Estimates, from a fitted model

# ML-estimated enthalpy of formation from the elements [eV atom⁻¹]
In0.9As0.1 -0.07
LuCo intermetallic -0.27
tetragonal rubidium sodium selenide RbNaSe [P4/nmm, no. 129] -1.29
lanthanum oxide LaO -3.13
SmSeI -1.93
Fe$_{2}$Cu$_{3}$Ge$_{3}$O$_{12}$ -1.57
MnGa2 -0.19
PAu [Fm-3m] -0.07
ScNi$_{3}$ intermetallic -0.43
Eu$_{2}$Ga intermetallic -0.48
Mn$_{5}$As$_{2}$Cl$_{6}$O$_{31}$ -0.66
Y3Ga2 [P42/mnm] -0.64
TiGeO$_{4}$ -2.60
rubidium cadmium fluoride Rb$_{4}$CdF$_{6}$ -2.79
monoclinic Si$_{6}$H$_{2}$O$_{13}$ [C2/m, no. 12] -2.80
aluminum telluride Al$_{2}$Te$_{11}$ -0.22
monoclinic Ce$_{2}$C$_{2}$S$_{2}$ [C2/m, no. 12] -1.42
Mg$_{2}$Ag intermetallic -0.14
BaCs$_{3}$InNbF$_{13}$ -3.29
SrGe12 [I4/mmm] -0.07
indium phosphide In$_{2}$P -0.19
S$_{3}$O$_{8}$ -1.20
AgC4SeN2 0.47
LuRh$_{5}$ intermetallic -0.29